1. KSb2S4 (space group P-1, triclinic), neutral sulfur vacancy defect, S-rich: ML-r2SCAN+rVV10 ΔEf 0.77 eV
2. (0 1 2)-oriented Ca2Ni3Ge2 surface (space group Pmma, orthorhombic): ML-r²SCAN E_vac − EF 3.38 eV
3. Pt8Cu2Sb (space group C2/m, monoclinic), neutral copper vacancy defect, Cu-rich: ML-r²SCAN ΔEf 0.92 eV
4. SnSeO (space group P21/c), N on O's site: ML-r2SCAN+rVV10 with HSE06 band edges (remark: further charges may be stable) (+/0) charge transition level above the VBM 0.39 eV
5. CaNiZn4 (space group Cmcm): ML-r²SCAN electron-phonon resistivity at 300 K 19.2 μΩ·cm
6. Sm3Gd4Zn2O4F17 (space group P6_3/mmc, hexagonal): ML-r²SCAN (remark: without LO-TO splitting) top zone-centre optical mode 660 cm⁻¹
7. amorphous ZrAsSe (atomic ratio Zr:As:Se = 10:25:65): ML-r2SCAN+rVV10 (remark: a learned potential made the glass) mass density 4.52 g/cm³
8. Na2In2PdS7 (space group P-1, triclinic): ML-r²SCAN modulus of rigidity (G) 15.8 GPa
9. (1 3 0)-oriented LiSmSi surface (space group I4/m, tetragonal): ML-GGA-PBEsol γ_surf 1.10 J/m²
10. Ag4Br5F2 (space group C2/m, monoclinic): ML-r2SCAN+rVV10 bulk modulus K 27.6 GPa
11. AcScIrO6 (space group P312): ML-r²SCAN bulk modulus K 130 GPa
12. monolayer MoSe2 on NiSi2(111): ML-r2SCAN+rVV10 with HSE06 band edges (remark: this method failed a lab check) Schottky barrier Φn 0.70 eV
13. GeS2 (space group P2_1/c, monoclinic): ML-r²SCAN formation energy per atom -0.41 eV atom⁻¹
14. Ga0.875Al0.125As/In0.4375Al0.125Ga0.4375As (substrate: GaAs(001)): ML-HSE06 + spin-orbit coupling (remark: this method failed a lab check) barrier height for holes going from Al0.125Ga0.875As to In0.4375Al0.125Ga0.4375As -0.16 eV
15. V2C/4H-SiC(000-1) interface: ML-r2SCAN with HSE06 band edges (remark: this method failed a lab check) Schottky barrier Φn 1.47 eV
16. Ca2Zn3C4SO16 (space group P-1, triclinic): ML-r²SCAN (remark: without LO-TO splitting) top zone-centre optical mode 1540 cm⁻¹
17. Ra2SrSc2O6 (space group I4/mmm, tetragonal): ML-r²SCAN (remark: without LO-TO splitting) top zone-centre optical mode 619 cm⁻¹
18. amorphous Sr43Si31Nb26 oxide: ML-r2SCAN with HSE06's shift (remark: a learned potential made the glass; this method failed a lab check) estimated optical gap E_opt from Tauc extrapolation 4.80 eV
19. In3Rh3Ga (space group Cmcm, orthorhombic): ML-r²SCAN estimated energy gap 0.00 eV
20. amorphous Li–Hf–O–N (54.5 at.% Li, 6.7 at.% Hf, 34.9 at.% O and 3.9 at.% N): ML-r2SCAN+rVV10 (remark: a learned potential made the glass) formation energy E_f -2.30 eV atom⁻¹
21. BiSnIrO6 (space group P-31c): ML-r²SCAN modulus of rigidity (G) 58 GPa
22. rhombohedral NdAlO3(11-20) deposited on rhombohedral NaNO3(10-11): ML-r2SCAN+rVV10 (remark: this method failed a lab check) work per unit area to separate the interface into two free surfaces 0.82 J/m²
23. BaSrCaBi4 (space group P1, triclinic): ML-r2SCAN+rVV10 estimated energy gap 0.00 eV
24. SrRhGa2Ag4 (space group C2/m): ML-r²SCAN electron-phonon resistivity at 300 K 20.1 μΩ·cm
25. cubic NbC(100) deposited on cubic NaH(100): ML-r2SCAN+rVV10 (remark: this method failed a lab check) work per unit area to separate the interface into two free surfaces 0.59 J/m²
26. Y(0001) on WC-ended W2C(110) (ζ-Fe2N structure): ML-r2SCAN+rVV10 (remark: this method failed a lab check) reversible work per unit area to separate the interface into two free surfaces 3.94 J/m²
27. Ge3TiO8 (space group P3221), Ge and Ti on each other's sites, charge: 0: ML-r²SCAN energy cost of swapping two nearby atoms 0.14 eV
28. Sc3Rh3GeAs2 (space group P-62m): ML-r²SCAN bulk modulus K 157 GPa
29. β-Ga1.5Al0.5O3/β-In0.5Al1.5O3 (substrate: β-Al0.75Ga1.25O3(001)): an ML model of a dielectric-dependent hybrid + spin-orbit coupling (remark: this method failed a lab check) barrier height for electrons going from β-Al0.5Ga1.5O3 to β-Al1.5In0.5O3 0.35 eV
30. RaTa2O6 (space group P-42_1m, tetragonal): ML-HSE electronic dielectric constant 4.23
31. ordered ZnZr0.5Hf0.5O3 (space group R3, rhombohedral), at 300 K: ML-r²SCAN lattice thermal conductivity κl in the absence of isotopic disorder 3.3 W m-1 K-1
32. amorphous Ti–Sr–O (20 at.% Ti, 20 at.% Sr and 60 at.% O): ML-r2SCAN+rVV10 (remark: a learned potential made the glass) tensile modulus 73 GPa